A machine-learned model estimated all of the following values to approximate the stated functional; they are not calculations or measurements. Some random noise has been added.

For substitutional As on the Si site at an interface site in the ScAl3/Si(110) stack (remark: an idealized interface), the segregation energy (final minus initial energy as the dopant leaves the semiconductor interior for the best interface site) expected from surrogate r2SCAN meta-GGA is about -0.7 eV.
For the dopant segregation energy for the Sc_i defect at the buried interface of Hf3Si2-covered Ge(111) (remark: an idealized interface), the surrogate r2SCAN meta-GGA value is -3.1 eV.
With the surrogate r2SCAN meta-GGA functional, the interfacial segregation energy for one Pt atom in an interstitial position at the interface of Si(110) with an overlayer of YIn3 (remark: an idealized interface) works out to -2.6 eV.
With surrogate r2SCAN meta-GGA, the segregation energy (minimum dopant energy over interface sites minus its energy within the semiconductor) for Ge substituting for Si at the boundary between Si(111) and a film of LaGe (remark: an idealized interface) is 0.2 eV.
For Te occupying one Si site at the Si(111) face beneath a layer of ScIr (remark: an idealized interface), surrogate r2SCAN meta-GGA gives the best-site segregation energy as about -2.5 eV.
The surrogate r2SCAN meta-GGA data give the best-site segregation energy (interface minus semiconductor interior) for Be occupying one Si site located at the Si(110)/ErSi (CrB type) boundary (remark: an idealized interface) as about -1.69 eV.
Going by surrogate r2SCAN meta-GGA, the segregation energy (best interface site versus semiconductor bulk, negative values favour pile-up) for As on a host lattice site at the plane of contact between FeB4 and Si(110) (remark: an idealized interface) should be -1.1 eV.
Method: surrogate r2SCAN meta-GGA; property: bulk-to-interface transfer energy (dopant energy at the best interface site minus that in the semiconductor); structure: substitutional Mg on the Ge site in the interfacial region of ZrGe2 (C49)/Ge(110) (remark: an idealized interface); value: -1.1 eV.
